Machine-learning estimates, not calculations

With ML-estimated hybrid DFT (HSE06), we obtain for Be on Si's site next to interstitial O in α-quartz SiO2 (P3221) a binding energy (positive if they attract) (Be_Si(-1) + O_i(0) → Be_Si–O_i(-1)) of 2.16 eV.
Calculations on Bi on C's site next to C on Si's site in 4H-SiC (P63mc) with surrogate hybrid DFT (HSE06) yield a binding energy (positive if they attract) (Bi_C(0) + C_Si(0) → Bi_C–C_Si(0)) of 2.13 eV.
Calculations on a silicon–silicon defect pair (Si<sub>Al</sub>–Si<sub>Al</sub>) in α-Al<sub>2</sub>O<sub>3</sub> (R-3c, no. 167) with surrogate hybrid DFT (HSE06) yield a binding energy (positive if they attract) (between neutral defects) of 2.34 eV.
Calculations on Ga on Ca's site next to I on F's site in CaF2 (Fm-3m) with surrogate hybrid DFT (HSE06) yield a binding energy (positive if they attract) (Ga_Ca(-1) + I_F(-1) → Ga_Ca–I_F(-2)) of 1.15 eV.
With ML-predicted hybrid DFT (HSE06), we obtain for La on Mg's site next to interstitial C in MgO (Fm-3m) a binding energy (positive if they attract) (La_Mg(+1) + C_i(-1) → La_Mg–C_i(0)) of 0.91 eV.
With estimated hybrid DFT (HSE06), we obtain for a fluorine–vacancy defect pair (F<sub>P</sub>–V<sub>In</sub>) in In1 P1 a binding energy (positive if they attract) (Fermi level at the conduction band's bottom) of 2.16 eV.
Calculations on B on N's site next to Na on B's site in h-BN (P63/mmc) with ML-predicted hybrid DFT (HSE06) yield a binding energy (positive if they attract) (B_N(+1) + Na_B(0) → B_N–Na_B(+1)) of 4.88 eV.
With estimated hybrid DFT (HSE06), we obtain for a nitrogen–copper defect pair (N<sub>Te</sub>–Cu<sub>i</sub>) in Te1 Zn1 a binding energy (positive if they attract) (between neutral defects) of 2.86 eV.
With surrogate hybrid DFT (HSE06), we obtain for a boron–phosphorus defect pair (B<sub>Ge</sub>–P<sub>Si</sub>) in zinc-blende SiGe (F-43m, no. 216) (alloy in an ordered configuration) a binding energy (positive if they attract) (B_Ge(-1) + P_Si(+1) → B_Ge–P_Si(0)) of 0.23 eV.
With ML-predicted hybrid DFT (HSE06), we obtain for the potassium interstitial neighboring the vanadium interstitial in bixbyite Sc<sub>2</sub>O<sub>3</sub> a binding energy (positive if they attract) (Fermi level at mid-gap) of -0.36 eV.
Calculations on a potassium–oxygen defect pair (K<sub>i</sub>–O<sub>i</sub>) in monoclinic HfO<sub>2</sub> (P2<sub>1</sub>/c, no. 14) with surrogate hybrid DFT (HSE06) yield a binding energy (positive if they attract) (Fermi level at the conduction band's bottom) of 0.67 eV.
Calculations on a nitrogen–tellurium defect pair (N<sub>As</sub>–Te<sub>As</sub>) in Al1 As1 with surrogate hybrid DFT (HSE06) yield a binding energy (positive if they attract) (Fermi level at mid-gap) of 0.13 eV.
With ML-estimated hybrid DFT (HSE06), we obtain for an aluminum–tantalum defect pair (Al<sub>Si</sub>–Ta<sub>Si</sub>) in Hf1 O4 Si1 (I4<sub>1</sub>/amd, no. 141) a binding energy (positive if they attract) (Al_Si(-1) + Ta_Si(-3) → Al_Si–Ta_Si(-4)) of -0.76 eV.
Calculations on a lanthanum–chlorine defect pair (La<sub>Zr</sub>–Cl<sub>i</sub>) in monoclinic ZrO<sub>2</sub> (P2<sub>1</sub>/c, no. 14) with ML-hybrid DFT (HSE06) yield a binding energy (positive if they attract) (La_Zr(0) + Cl_i(+2) → La_Zr–Cl_i(+2)) of 1.01 eV.
With estimated hybrid DFT (HSE06), we obtain for an oxygen–zirconium defect pair (O<sub>N</sub>–Zr<sub>Al</sub>) in Al1 N1 a binding energy (positive if they attract) (between neutral defects) of 1.43 eV.
With ML-predicted hybrid DFT (HSE06), we obtain for a chlorine–gallium defect pair (Cl<sub>O</sub>–Ga<sub>Ti</sub>) in tetragonal SrTiO<sub>3</sub> (I4/mcm, no. 140) a binding energy (positive if they attract) (Cl_O(+1) + Ga_Ti(-1) → Cl_O–Ga_Ti(0)) of 0.3 eV.